{"formula": "MgMn6GaGe5", "sg": "P6mm", "xc": "ML-DFT (r2SCAN)", "product of resistivity and electron mean free path along the most favourable axis [×10⁻¹⁶ Ω m²]": 20}